PtCoO2(01-12)/LiF(100) interface | ML-r2SCAN+rVV10 with HSE06 band edges (remark: this method failed a lab check) | barrier height Φ_Bn 5.58 eV
TbNi4B (P6/mmm) | ML-DFT-r2SCAN | ρ(300 K) 18.3 μΩ-cm
AgMg2AlTe4 (Pmn21), (010)-oriented surface | ML-DFT-r2SCAN | surface formation energy 0.25 J/m^2
Al with Pt in solid solution (850 K) | ML-DFT-r2SCAN | ΔG_seg (bulk → GB) -0.55 eV
LaAgTiO4 (P4/nmm), (101)-oriented surface, from the bulk band edges | ML-DFT-r2SCAN | ionization energy 5.49 eV
largely disordered NiZr on amorphous ZrO2 with 2 O/nm² between them | ML-DFT-r2SCAN (remark: a learned potential made the glass; this method failed a lab check) | effective gate work function φ_m,eff 3.60 eV
Na2ZrO3 (C2/m) | ML-DFT-r2SCAN | m_e* 1.26 mₑ
YPt2(111)/Mg4Ta2O9(0001) interface | ML-r2SCAN+rVV10 with HSE06 band edges (remark: this method failed a lab check) | barrier height Φ_Bn 0.86 eV
Ca7Zn17Rh2Au (P4) | ML-DFT-r2SCAN | ħω_p 3.44 eV
Ga9Sb7C3N6 (C2/c) | ML-DFT-r2SCAN | ΔH_f -0.25 eV atom⁻¹
Tl3AlP4 (P-4m2), (114) surface | ML-r2SCAN+rVV10 | ionization energy 5.10 eV
SrNiB2O5 (P21/c), fluorine replacing oxygen | ML-r2SCAN with HSE06 band edges (remark: further charges may be stable) | (0/+) charge transition level above the VBM 3.62 eV
YZn3 on β-Ga2O3(100) | ML-DFT-r2SCAN | interface energy per unit area -2.69 J/m^2
CuGaSe2(101) on hexagonal MoTe2(0001) | ML-r2SCAN+rVV10 with HSE06 band edges | valence band offset (film relative to the substrate) -0.20 eV
C22H26V2Cl2O2 (P-1) | ML-r2SCAN+rVV10 | ΔH_f -0.22 eV atom⁻¹
film of Nb4N5 on AlGaSb2(001) | ML-DFT-r2SCAN | interface energy per unit area 1.25 J/m^2
Ti8Zn3Si3Ru6 (R-3m) | ML-DFT-r2SCAN | ΔH_f -0.65 eV atom⁻¹
Ca2Sn3O8 (C2/m) | ML-DFT-r2SCAN | ε_∞ (r2SCAN) 3.43
InSb(110) on InS(100) | ML-r2SCAN+rVV10 with HSE06 band edges | valence band offset (film relative to the substrate) 1.79 eV
CdBr2 (Pbcn), (011)-oriented surface, from the bulk band edges | ML-DFT-r2SCAN | ionization energy 7.39 eV
amorphous B2O3–La2O3–Al2O3–ZrO2 (36.6 mol% B2O3, 22.3 mol% La2O3, 19.6 mol% Al2O3, 21.4 mol% ZrO2) | ML-r2SCAN+rVV10 (remark: a learned potential made the glass) | formation energy relative to the pure elements -3.20 eV atom⁻¹
RbCoF3 (Pm-3m), at 300 K | ML-r2SCAN+U | isotopically pure κ_ph 4.2 W/(m K)
C8H8O3S (P21/c), (001)-oriented surface | ML-DFT-r2SCAN | ionization energy 5.67 eV
TiFe2C2 (P-3m1), (001)-oriented surface | ML-DFT-r2SCAN | work function Φ 4.06 eV